{"formula": "titanium molybdenum cobalt germanide TiMoCo2Ge2", "sg": "P-42c", "xc": "ML-r2SCAN+rVV10", "estimated energy gap [eV]": 0.61}
{"formula": "Zn3Cd3Cu2O8", "sg": "R-3", "xc": "ML-HSE06", "high-frequency dielectric constant": 4.53}
{"formula": "KCeZnSe3", "sg": "Cm", "xc": "ML-HSE06", "estimated energy gap [eV]": 3.04}
{"formula": "Ge5Si3O16", "sg": "C2", "xc": "ML-r2SCAN+U", "bulk modulus B [GPa]": 33.5}
{"formula": "Ca4Sb3AsS10", "sg": "P-3m1", "xc": "ML-HSE06", "estimated energy gap [eV]": 1.02}
{"formula": "Pb(111) bonded to TiO2(101) (rutile type)", "xc": "ML-r2SCAN+rVV10 with HSE06 band edges", "electron barrier height [eV]": 0.39}
{"formula": "Ta2O5-TiO2-TeO2-Nb2O5 glass (molar ratio 34:38.9:22.2:4.9)", "xc": "ML-r2SCAN", "remark": "a learned potential made the glass", "total dielectric constant (electronic + ionic)": 21.9}
{"formula": "Ti2Si3CN8", "sg": "Pn-3m", "xc": "ML-r2SCAN", "estimated energy gap [eV]": 1.45}